Calculated results with some random noise added

Compound	Symmetry	Case	Functional	Remark	Result
HfZrO4	Pc	Sr on the Hf sublattice and the W-on-Hf substitution on neighbouring sites, an ordered alloy	approximate HSE06	the host may rearrange around Sr_Hf–W_Hf(+2)	transition level above valence band (+2/0) 1.24 eV
θ-Al2O3	C2/m	Ga on the Al sublattice immediately neighbouring a vacant Al site	approximate HSE06	Ga_Al–v_Al(-3) may not be converged; v_Al(-3) may not be converged	energy gain upon Ga_Al(0) + v_Al(-3) → Ga_Al–v_Al(-3) 0.17 eV
zircon-type HfSiO4	-	N on O's site next to N on O's site	approximate HSE06	-	0/-2 level, VBM-referenced 2.96 eV
zinc-blende GaP	-	Mg on Ga's site next to a vacancy of P	approximate HSE06	-	0/-1 level relative to the VBM 1.78 eV
zinc-blende InP	-	P on In's site next to S on P's site	approximate HSE06	at or just beyond a band edge in HSE06	transition level above valence band (+2/+1) -0.49 eV
C	Fd-3m	B migration by the interstitial mechanism, diamond-cubic, charge -1, unpaired electrons: 2	approximate HSE06	-	diffusion barrier (in all three dimensions) 4.03 eV
silicon	-	mobile interstitial B [-1]	approximate r2SCAN	-	migration barrier (in all three dimensions) 0.57 eV
wurtzite GaN	-	complex of substitutional Li on the Ga sublattice and S in place of one N atom	approximate HSE06	-	E_B (neutral) 4.67 eV
fcc Ni	-	Au_Ni-V_Ni pair	approximate r2SCAN	-	kinetic barrier to long-range diffusion (in all three dimensions) 0.7 eV
α-quartz SiO2	P3221	Ga on Si's site next to interstitial H	approximate HSE06	-	0/-2 thermodynamic level (from VBM) 5.94 eV
zinc-blende GaAs	-	C_As-V_As complex	approximate HSE06	-	transition level above valence band (0/-2) 1.36 eV
2H-AlN	-	substitutional Si on the Al site paired with the Sc_Al substitutional defect at nearest-neighbour distance	approximate HSE06	-	complex binding energy, Sc_Al(0) + Si_Al(+1) → Sc_Al–Si_Al(+1) 0.45 eV